{"formula": "LaGaO3 (120) covered by Ce (001)", "xc": "ML-r2SCAN+rVV10", "remark": "this method failed a lab check", "interface separation energy [J/m2]": 2.24}
{"formula": "a-Te0.75Ge0.11Al0.09S0.05", "xc": "ML-DFT-HSE06", "remark": "a learned potential made the glass", "predicted electronic gap not counting tail states [eV]": 1.33}
{"formula": "Sr2CaZn33Pd3", "sg": "P3m1", "xc": "ML-DFT-r2SCAN", "plasma energy ħω_p [eV]": 4.00}
{"formula": "K2CdGeSe4", "sg": "Fddd", "case": "(010) surface", "xc": "ML-r2SCAN+rVV10", "E_surf [J/m2]": 0.26}